Machine-learning estimates, not calculations

With ML-predicted r2SCAN+rVV10, we obtain for I4/mcm Mo5Si3(100) on Fm-3m NdSe(100) a work of separation of 2.3 J/m².
Calculations on Fd-3m Si(100) on P-4m2 CdZnTe2(001) [zincblende (100)] with ML-predicted r2SCAN+rVV10 yield a work of separation of 1.1 J/m².
Calculations on a film of monoclinic ZrTe₃(101̄) on tetragonal Ga₂AsP(100) [zincblende (110)] with ML-predicted r2SCAN+rVV10 (remark: this method failed a lab check: work of separation) yield a work of separation of 0.81 J/m².
Calculations on Im-3m Li(100) on R-3m PdCoO2(01-15) with ML-predicted r2SCAN+rVV10 yield a work of separation of 3.67 J/m².
With ML-predicted r2SCAN+rVV10, we obtain for BaF₂(110) covered by Ba(110) (remark: this method failed a lab check: a work of adhesion's change between two substrates) a work of separation of 0.52 J/m².
With ML-predicted r2SCAN+rVV10, we obtain for a film of hexagonal YSi₂(101̄0) on cubic TaC(100) a work of separation of 1.49 J/m².
Calculations on a film of orthorhombic Pd₃Te₂(010) on tetragonal Pt₂Si(112) with ML-predicted r2SCAN+rVV10 yield a work of separation of 2.32 J/m².
Calculations on a film of cubic LuPd(110) on tetragonal TiAl(101) with ML-predicted r2SCAN+rVV10 yield a work of separation of 2.68 J/m².
Calculations on a film of cubic RuAl(100) on tetragonal AlGaAs₂(112) [zincblende (110)] with ML-predicted r2SCAN+rVV10 (remark: this method failed a lab check: work of separation) yield a work of separation of 3.86 J/m².
Calculations on a film of cubic AlSb(111)B on monoclinic CaGa₄O₇(201̄) with ML-predicted r2SCAN+rVV10 yield a work of separation of 2.19 J/m².
Calculations on a film of tetragonal Co₂B(211) on hexagonal Ti₂AlN(0001) with ML-predicted r2SCAN+rVV10 yield a work of separation of 5.63 J/m².
With ML-predicted r2SCAN+rVV10, we obtain for a film of tetragonal Ca₄Bi₂O(001) on cubic CdO(100) a work of separation of 1.16 J/m².
With ML-predicted r2SCAN+rVV10, we obtain for a film of cubic MgCu₂(110) on tetragonal NbPd₃(001) a work of separation of 3.62 J/m².
Calculations on a film of cubic BaNbO₃(100) on tetragonal CdSiAs₂(110) with ML-predicted r2SCAN+rVV10 (remark: this method failed a lab check: work of separation) yield a work of separation of 1.09 J/m².
With ML-predicted r2SCAN+rVV10, we obtain for a film of cubic GaAs(100) on cubic MgSe(100) a work of separation of 0.84 J/m².
Calculations on a film of cubic LaPb₃(110) on trigonal SiO₂(101̄1) with ML-predicted r2SCAN+rVV10 (remark: this method failed a lab check: work of separation) yield a work of separation of 2.18 J/m².